Estimates for ideal, clean interfaces

At the surrogate r2SCAN+rVV10 level, a film of Rh(111) on Bi2Ir2O7(111) shows a work of interfacial separation of 2.94 J/m^2. According to surrogate r2SCAN+rVV10, a film of Ni3Sn4(001) on V(100) has a work of interfacial separation of 3.15 J/m^2. According to surrogate r2SCAN+rVV10, Pca21 HfO2(100) on I41/a CaMoO4(001) has a work of interfacial separation of 2.3 J/m^2. According to surrogate r2SCAN+rVV10, a film of TiAl3(112) on BiTi8O7(010) has a work of interfacial separation of 1.87 J/m^2. At the surrogate r2SCAN+rVV10 level, a film of Co2FeAl(110) on Al(100) shows a work of interfacial separation of 3.65 J/m^2. According to surrogate r2SCAN+rVV10, Pm-3m PdCu3(110) on R-3m RbDyO2(10-14) (remark: this method failed a lab check: work of separation) has a work of interfacial separation of 1.34 J/m^2. According to surrogate r2SCAN+rVV10, a film of YbSi2(11-20) on PaIr3(100) has a work of interfacial separation of 4.98 J/m^2. According to surrogate r2SCAN+rVV10, a film of Hf3AlN(001) on LuPO4(110) (remark: this method failed a lab check: work of separation) has a work of interfacial separation of 1.13 J/m^2.